Estimates, from a fitted model

Each compound, then its ML-estimated melting temperature T_m [K]
HgBr<sub>3</sub> is 430
DyRb<sub>3</sub>Cl<sub>6</sub> is 1070
ErSeCl is 1556
Cs3PbCl5 is 870
ScI<sub>3</sub> is 1009
Ir<sub>5</sub>Cu is 2126
TiAlTlF8 is 817
Zr<sub>3.6</sub>Sn<sub>0.4</sub> (Pm-3n, cubic) is 1856
EuZrSbS6 (Pnma) is 1259
ZnGa3Os is 1189
In<sub>2</sub>Cu<sub>3</sub>Se<sub>2</sub> is 930
CoMn is 1772
Yb3KSnS7 is 1504
MnSb6Te10 is 863
Cs<sub>2</sub>SnIn<sub>2</sub>Se<sub>6</sub> is 1018
Be<sub>2</sub>Hf is 2009